Approximate values from a learned model for real and hypothetical materials (not simulated directly):

| Crystal | Functional | Remark | Separation energy per unit area [J m-2] |
|---|---|---|---|
| bilayer NiBi2Se4 | ML-r2SCAN+rVV10 | this method failed a lab check | 0.330 |
| bilayer VRuSe4 | ML-r2SCAN+rVV10 | this method failed a lab check | 0.376 |
| bilayer Pd3Pb2Te2 | ML-r2SCAN+rVV10 | this method failed a lab check | 0.572 |
| BL TaNi₂S₂ | ML-r2SCAN+rVV10 | this method failed a lab check | 0.379 |
| BL MoSe₃ | ML-r2SCAN+rVV10 | this method failed a lab check | 0.336 |
| bilayer LaGeI | ML-r2SCAN+rVV10 | this method failed a lab check | 0.230 |
| BL V₂O₅ | ML-r2SCAN+rVV10 | this method failed a lab check | 0.435 |
| bilayer MgAl2Se4 | ML-r2SCAN+rVV10 | this method failed a lab check | 0.234 |
| BL Na₂Ti(SH)₆ | ML-r2SCAN+rVV10 | this method failed a lab check | 0.278 |
| BL GeS | ML-r2SCAN+rVV10 | this method failed a lab check | 0.461 |
| BL Li₂WSe₄ | ML-r2SCAN+rVV10 | this method failed a lab check | 0.205 |
| bilayer TaNi2Se3 | ML-r2SCAN+rVV10 | this method failed a lab check | 0.343 |
| BL TaITe₄ | ML-r2SCAN+rVV10 | this method failed a lab check | 0.297 |
| bilayer BiSbS3 | ML-r2SCAN+rVV10 | this method failed a lab check | 0.276 |
| BL GeTi | ML-r2SCAN+rVV10 | this method failed a lab check | 0.405 |
| BL Ni₂PTe₂ | ML-r2SCAN+rVV10 | this method failed a lab check | 0.361 |